Rough figures, taken from calculations and perturbed at random.

Evaluating the E_seg per defect for a Σ7(123) GB in Mo with S_i in void 1 and Cl_Mo at the large-volume site with approximate r2SCAN gives about -2.8 eV.
The E_seg per defect for the Cu Σ11(113) grain boundary with S at interstitial site 1, according to approximate r2SCAN, is about -0.6 eV.
We consider the Ru(11-23) GB with S_i at site 2, for which the approximate r2SCAN (Ansatz, on a learned potential's structure, grain ang: 15, mesh ang: 32, relaxed ang: 10) E_seg per defect is about -2.60 eV.
For the S-doped Cu Σ5(210) GB (interstitial site 1 + loose-site substitution), the approximate r2SCAN (Ansatz, on a learned potential's structure, coarse mesh) E_seg per defect is about -1.7 eV.
Question: For a Σ13(510) boundary in molybdenum with carbon occupying interstice 1 and oxygen replacing the host atom at the loose site, what is the E_seg per defect in approximate r2SCAN (VASP, on a learned potential's structure, cutoff ev: 450, mesh ang: 32, semicore: True)? Answer: -1.5 eV.
Next is the Co Σ19(331) GB with interstitial N at site 1 in a 2-fold supercell, where approximate LDA (VASP, mesh ang: 32) puts the E_seg per defect at about -0.1 eV.
For a system consisting of a Σ11(113) grain boundary in Rh with substitutional S at the loose site, the approximate LDA (VASP, on a learned potential's structure, mesh ang: 31.5) E_seg per defect is about -0.92 eV.
Approximate r2SCAN | a Σ27(552) grain boundary in Mo with C at interstitial site 1 | E_seg per defect | about -1.94 eV
What does approximate r2SCAN (VASP, on a learned potential's structure, cutoff ev: 450, mesh ang: 32, semicore: True) give for the E_seg per defect of the S-doped Rh Σ7(123) grain boundary (interstitial site 1)? -1.65 eV.
The approximate r2SCAN E_seg per defect for a Σ19(331) grain boundary in Cu with C at interstitial site 1 is -0.6 eV.
The approximate r2SCAN (VASP, on a learned potential's structure, cutoff ev: 450, mesh ang: 32, semicore: True) data give the E_seg per defect for a Σ5(210) grain boundary in Rh with O in hole 1 as -1.27 eV.
[approximate r2SCAN] The E_seg per defect for the Ru(20-21) GB with O_i at site 1 is -1.18 eV.
The entry for the Ru(11-24) GB with C_i at site 2 records the approximate HSE06 (Ansatz, on a learned potential's structure, coarse mesh) E_seg per defect as -1.45 eV.
The E_seg per defect for a Σ11(332) grain boundary in molybdenum with carbon in interstice 3 and host atoms replaced by carbon at the large-volume site and oxygen at the small-volume site, according to approximate r2SCAN (Ansatz, relaxing), is about -0.55 eV.
